Surrogate-model predictions

YAlO3(100) [Pnma] on top of RbDyO2(10-14) [R-3m] | ML-estimated r²SCAN+rVV10 | ideal work of separation: 1.2 J/m²
Im-3m K(111) on R-3m Sb2Te2Se(0001) | ML-estimated r²SCAN+rVV10 (remark: this method failed a lab check: work of separation) | ideal work of separation: 0.8 J/m²
BN(110) [F-43m] on top of PbS(111) [Fm-3m] | ML-estimated r²SCAN+rVV10 | ideal work of separation: 0.4 J/m²
ScPt(111) [Pm-3m] on top of Ba2NF(10-14) [R-3m] | ML-estimated r²SCAN+rVV10 (remark: this method failed a lab check: work of separation) | ideal work of separation: 1.6 J/m²